# Values estimated by a neural network (not first-principles results)

* junction between GaAs and AlxGa1−xAs (x = 0.0625) on a (001) In0.125Al0.8125Ga0.0625As0.0625P0.9375 substrate: ML-HSE06+SOC (remark: this method failed a lab check) valence-band offset (GaAs minus Al0.0625Ga0.9375As) 0.04 eV
* ZnTe/InAs0.5625P0.4375 on In0.8125Ga0.1875As0.3125P0.6875(001): ML-HSE06+SOC (remark: this method failed a lab check) valence-band offset (ZnTe minus InAs0.5625P0.4375) 0.22 eV
* Al0.6875Ga0.3125As0.3125Sb0.6875/In0.5Al0.5As0.625Sb0.375 on GaSb(110): ML-HSE06+SOC (remark: this method failed a lab check) valence-band offset (Al0.6875Ga0.3125As0.3125Sb0.6875 minus In0.5Al0.5As0.625Sb0.375) 0.15 eV
* junction between In0.25Al0.6875Ga0.0625N and AlxGa1−xN (x = 0.1875) on a (0001) GaN substrate: ML-HSE06+SOC (remark: this method failed a lab check) valence-band offset (In0.25Al0.6875Ga0.0625N minus Al0.1875Ga0.8125N) -0.03 eV
* In0.875Ga0.125As/InP on GaAs(110): ML-HSE06+SOC (remark: this method failed a lab check) valence-band offset (In0.875Ga0.125As minus InP) 0.59 eV
* junction between In0.25Ga0.75As0.3125Sb0.6875 and Al0.625Ga0.375As0.3125Sb0.6875 on a (001) InP substrate: ML-HSE06+SOC (remark: this method failed a lab check) valence-band offset (In0.25Ga0.75As0.3125Sb0.6875 minus Al0.625Ga0.375As0.3125Sb0.6875) 0.37 eV
* junction between ZnSe1−xTex (x = 0.9375) and InxAl1−xAs (x = 0.0625) on a (110) CdSe substrate: ML-HSE06+SOC (remark: this method failed a lab check) valence-band offset (ZnSe0.0625Te0.9375 minus In0.0625Al0.9375As) 0.08 eV
* Al0.5Ga0.5As/In0.75Ga0.25P on GaAs(110): ML-HSE06+SOC (remark: this method failed a lab check) valence-band offset (Al0.5Ga0.5As minus In0.75Ga0.25P) 0.06 eV
* junction between InxGa1−xAs (x = 0.6875) and GaSb on a (001) InAs substrate: ML-HSE06+SOC (remark: this method failed a lab check) valence-band offset (In0.6875Ga0.3125As minus GaSb) -0.49 eV
* junction between Al0.5625Ga0.4375As0.375P0.625 and In0.125Al0.3125Ga0.5625As0.625P0.375 on a (001) GaAs substrate: ML-HSE06+SOC (remark: this method failed a lab check) valence-band offset (Al0.5625Ga0.4375As0.375P0.625 minus In0.125Al0.3125Ga0.5625As0.625P0.375) -0.20 eV
* junction between Zn0.625Mg0.375S0.125Se0.875 and GaAs1−xSbx (x = 0.6875) on a (001) In0.2Ga0.8As substrate: ML-HSE06+SOC (remark: this method failed a lab check) valence-band offset (Zn0.625Mg0.375S0.125Se0.875 minus GaAs0.3125Sb0.6875) -2.03 eV
* junction between InAs and ZnxCd1−xS (x = 0.1875) on a (001) InAs substrate: ML-HSE06+SOC (remark: this method failed a lab check) valence-band offset (InAs minus Zn0.1875Cd0.8125S) 1.07 eV
* junction between Si0.21875Ge0.75Sn0.03125 and InxGa1−xAs (x = 0.875) on a (001) In0.3125Ga0.6875As substrate: ML-HSE06+SOC (remark: this method failed a lab check) valence-band offset (Si0.21875Ge0.75Sn0.03125 minus In0.875Ga0.125As) 0.29 eV
* CdSe/In0.25Ga0.75As0.0625P0.9375 on AlAs(001): ML-HSE06+SOC (remark: this method failed a lab check) valence-band offset (CdSe minus In0.25Ga0.75As0.0625P0.9375) -0.24 eV
* junction between Zn0.4375Cd0.375Mg0.1875S0.1875Te0.8125 and CdS1−xTex (x = 0.375) on a (110) InP substrate: ML-HSE06+SOC (remark: this method failed a lab check) valence-band offset (Zn0.4375Cd0.375Mg0.1875S0.1875Te0.8125 minus CdS0.625Te0.375) 0.33 eV
* junction between GaAs1−xSbx (x = 0.5) and InxGa1−xP (x = 0.9375) on a (001) GaAs0.5Sb0.5 substrate: ML-HSE06+SOC (remark: this method failed a lab check) valence-band offset (GaAs0.5Sb0.5 minus In0.9375Ga0.0625P) 0.79 eV
* In0.25Ga0.75As/In0.125Ga0.875As0.8125Sb0.1875 on AlP(110): ML-HSE06+SOC (remark: this method failed a lab check) valence-band offset (In0.25Ga0.75As minus In0.125Ga0.875As0.8125Sb0.1875) -0.25 eV
* junction between Ge and InP on a (110) GaAs substrate: ML-HSE06+SOC (remark: this method failed a lab check) valence-band offset (Ge minus InP) 0.76 eV
* junction between GaAs1−xSbx (x = 0.6875) and AlAs1−xSbx (x = 0.5) on a (001) InAs substrate: ML-HSE06+SOC (remark: this method failed a lab check) valence-band offset (GaAs0.3125Sb0.6875 minus AlAs0.5Sb0.5) 0.56 eV
* junction between AlAs and Si1−xGex (x = 0.375) on a (110) Ge substrate: ML-HSE06+SOC (remark: this method failed a lab check) valence-band offset (AlAs minus Si0.625Ge0.375) -0.78 eV
* junction between AlSb and In0.3125Al0.375Ga0.3125As0.6875Sb0.3125 on a (001) InP substrate: ML-HSE06+SOC (remark: this method failed a lab check) valence-band offset (AlSb minus In0.3125Al0.375Ga0.3125As0.6875Sb0.3125) 0.28 eV
* junction between Cd0.25Mg0.75S0.0625Te0.9375 and Hg0.25Cd0.75S0.0625Te0.9375 on a (110) MgTe substrate: ML-HSE06+SOC (remark: this method failed a lab check) valence-band offset (Cd0.25Mg0.75S0.0625Te0.9375 minus Hg0.25Cd0.75S0.0625Te0.9375) -0.65 eV
* junction between Si1−xGex (x = 0.125) and Si on a (110) GaAs substrate: ML-HSE06+SOC (remark: this method failed a lab check) valence-band offset (Si0.875Ge0.125 minus Si) 0.08 eV
* junction between InxAl1−xN (x = 0.375) and AlN on a (0001) AlN substrate: ML-HSE06+SOC (remark: this method failed a lab check) valence-band offset (In0.375Al0.625N minus AlN) 0.90 eV
* junction between In0.5Ga0.5As0.5625P0.4375 and AlxGa1−xAs (x = 0.0625) on a (001) GaAs substrate: ML-HSE06+SOC (remark: this method failed a lab check) valence-band offset (In0.5Ga0.5As0.5625P0.4375 minus Al0.0625Ga0.9375As) -0.04 eV
* junction between In0.25Al0.25Ga0.5As and Al0.1875Ga0.8125As0.625P0.375 on a (110) AlP0.875Sb0.125 substrate: ML-HSE06+SOC (remark: this method failed a lab check) valence-band offset (In0.25Al0.25Ga0.5As minus Al0.1875Ga0.8125As0.625P0.375) 0.36 eV
* junction between ZnxCd1−xSe (x = 0.6875) and Zn0.8125Cd0.0625Mg0.125Se on a (001) Al0.5Ga0.5P substrate: ML-HSE06+SOC (remark: this method failed a lab check) valence-band offset (Zn0.6875Cd0.3125Se minus Zn0.8125Cd0.0625Mg0.125Se) 0.16 eV
* junction between InP1−xSbx (x = 0.375) and AlxGa1−xSb (x = 0.1875) on a (110) AlSb substrate: ML-HSE06+SOC (remark: this method failed a lab check) valence-band offset (InP0.625Sb0.375 minus Al0.1875Ga0.8125Sb) -0.34 eV
* junction between In0.4375Ga0.5625As0.1875P0.8125 and AlxGa1−xAs (x = 0.625) on a (001) GaAs substrate: ML-HSE06+SOC (remark: this method failed a lab check) valence-band offset (In0.4375Ga0.5625As0.1875P0.8125 minus Al0.625Ga0.375As) 0.00 eV
* junction between GaAs1−xPx (x = 0.25) and GaAs1−xPx (x = 0.4375) on a (110) GaAs substrate: ML-HSE06+SOC (remark: this method failed a lab check) valence-band offset (GaAs0.75P0.25 minus GaAs0.5625P0.4375) 0.06 eV
* junction between AlxGa1−xP (x = 0.1875) and In0.3125Al0.6875As0.125P0.875 on a (110) GaAs substrate: ML-HSE06+SOC (remark: this method failed a lab check) valence-band offset (Al0.1875Ga0.8125P minus In0.3125Al0.6875As0.125P0.875) 0.31 eV
* junction between InxAl1−xP (x = 0.75) and In0.4375Al0.3125Ga0.25As on a (001) InAs0.125P0.875 substrate: ML-HSE06+SOC (remark: this method failed a lab check) valence-band offset (In0.75Al0.25P minus In0.4375Al0.3125Ga0.25As) -0.33 eV